ML-r2SCAN meta-GGA gives amorphous InGeSe (atomic ratio In:Ge:Se = 11:33:56) (remark: a learned potential made the glass) a DC dielectric constant of 18.
ML-r2SCAN meta-GGA predicts that amorphous As70Ge18Ba12 oxide (remark: a learned potential made the glass) has a DC dielectric constant of 9.
ML-r2SCAN meta-GGA predicts that amorphous GaSe (atomic ratio Ga:Se = 57:43) (remark: a learned potential made the glass) has a DC dielectric constant of 15.
ML-r2SCAN meta-GGA predicts that amorphous GeTeSe (atomic ratio Ge:Te:Se = 16:59:25) (remark: a learned potential made the glass) has a DC dielectric constant of 22.
ML-r2SCAN meta-GGA predicts that amorphous Zn–Si–Al–Sn–O (24.6 at.% Zn, 10.2 at.% Si, 5.5 at.% Al, 2.1 at.% Sn and 57.5 at.% O) (remark: a learned potential made the glass) has a DC dielectric constant of 10.
ML-r2SCAN meta-GGA gives amorphous Ba–Ta–Si–O (22.8 at.% Ba, 9.4 at.% Ta, 7.1 at.% Si and 60.6 at.% O) (remark: a learned potential made the glass) a DC dielectric constant of 14.
ML-r2SCAN meta-GGA predicts that amorphous SiN:H (53 at.% Si, 21 at.% N and 26 at.% H, density 2.154 g/cm³) (remark: a learned potential made the glass) has a DC dielectric constant of 10.
ML-r2SCAN meta-GGA gives amorphous Sr76Ir24 oxide (remark: a learned potential made the glass) a DC dielectric constant of 14.
ML-r2SCAN meta-GGA gives amorphous B31Al27Si25Zr17 oxynitride with 45% N (remark: a learned potential made the glass) a DC dielectric constant of 10.
ML-r2SCAN meta-GGA gives amorphous ZnCNH (atomic ratio Zn:C:N:H = 58:15:18:9, density 2.229 g/cm³) (remark: a learned potential made the glass) a DC dielectric constant of 15.
ML-r2SCAN meta-GGA gives amorphous B–Ta–Mg–Si–O (28.7 at.% B, 4.7 at.% Ta, 4.3 at.% Mg, 1.2 at.% Si and 61.2 at.% O) (remark: a learned potential made the glass) a DC dielectric constant of 5.6.
ML-r2SCAN meta-GGA gives amorphous GeTeS (atomic ratio Ge:Te:S = 27:21:52) (remark: a learned potential made the glass) a DC dielectric constant of 9.
ML-r2SCAN meta-GGA predicts that amorphous Ta–Ge–O (19.8 at.% Ta, 10.2 at.% Ge and 70 at.% O) (remark: a learned potential made the glass) has a DC dielectric constant of 13.
ML-r2SCAN meta-GGA gives amorphous BCO (atomic ratio B:C:O = 52:37:11, density 2.428 g/cm³) (remark: a learned potential made the glass) a DC dielectric constant of 13.
ML-r2SCAN meta-GGA gives amorphous Mn93Zr7 oxide (remark: a learned potential made the glass) a DC dielectric constant of 13.
ML-r2SCAN meta-GGA gives amorphous GaCNH (atomic ratio Ga:C:N:H = 67:6:15:12, density 1.921 g/cm³) (remark: a learned potential made the glass) a DC dielectric constant of 15.
ML-r2SCAN meta-GGA gives amorphous Si64Mg27Ca9 oxynitride with 76% N (remark: a learned potential made the glass) a DC dielectric constant of 10.
ML-r2SCAN meta-GGA gives amorphous La–Zr–O (27.3 at.% La, 10.6 at.% Zr and 62.1 at.% O) (remark: a learned potential made the glass) a DC dielectric constant of 26.
ML-r2SCAN meta-GGA gives amorphous Ti–Hf–La–O (21.1 at.% Ti, 8.8 at.% Hf, 4.1 at.% La and 66 at.% O) (remark: a learned potential made the glass) a DC dielectric constant of 26.
ML-r2SCAN meta-GGA predicts that amorphous Nb–Ga–Mg–O (21.9 at.% Nb, 5.5 at.% Ga, 4.8 at.% Mg and 67.8 at.% O) (remark: a learned potential made the glass) has a DC dielectric constant of 19.
ML-r2SCAN meta-GGA predicts that amorphous Ti–Al–O (27.9 at.% Ti, 6.5 at.% Al and 65.6 at.% O) (remark: a learned potential made the glass) has a DC dielectric constant of 26.
ML-r2SCAN meta-GGA predicts that amorphous Ca44Zr29Ti27 oxide (remark: a learned potential made the glass) has a DC dielectric constant of 19.
ML-r2SCAN meta-GGA gives amorphous Hf–Sr–O (32.2 at.% Hf, 1.7 at.% Sr and 66.1 at.% O) (remark: a learned potential made the glass) a DC dielectric constant of 19.
ML-r2SCAN meta-GGA gives amorphous La–Sn–Nb–O (27.8 at.% La, 7.5 at.% Sn, 2.3 at.% Nb and 62.4 at.% O) (remark: a learned potential made the glass) a DC dielectric constant of 23.